Surrogate-model predictions

ML-estimated HSE06 gives an Ag atom occupying a Hf site next to a N interstitial in monoclinic HfO2 in P21/c a complex binding energy, Ag_Hf(-2) + N_i(+1) → Ag_Hf–N_i(-1) of 2.53 eV.